Machine-learning estimates, not calculations

film of Im-3m Mo(111) on P6_3/mmc AuSn(0001) by surrogate r2SCAN+rVV10 → work of separation 3.9 J/m²
film of Immm Nb3B4(001) on R-3 Y6WO12(01-12) by surrogate r2SCAN+rVV10 (remark: this method failed a lab check: work of separation) → work of separation 1.94 J/m²
film of Fd-3m Bi2Ir2O7(110) on F-43m InP(110) by surrogate r2SCAN+rVV10 (remark: this method failed a lab check: work of separation) → work of separation 1.67 J/m²
film of Pm-3m TiRu(111) on Pnma BiF3(100) by surrogate r2SCAN+rVV10 (remark: this method failed a lab check: work of separation) → work of separation 2.29 J/m²
film of P6_3/mmc Na3P(0001) on P-3m1 SrMg2As2(10-11) by surrogate r2SCAN+rVV10 → work of separation 0.7 J/m²
film of Pm-3m ScPt3(100) on P6_3/mcm Hf5Al3N(10-10) by surrogate r2SCAN+rVV10 → work of separation 5.29 J/m²
film of Pm-3m TmTl(110) on P6_3mc CdSe(10-10) by surrogate r2SCAN+rVV10 (remark: this method failed a lab check: work of separation) → work of separation 1.22 J/m²
film of P2_1/c Pd7Se2(10-1) on P4/nmm BiOCl(001) by surrogate r2SCAN+rVV10 (remark: this method failed a lab check: work of separation) → work of separation 0.58 J/m²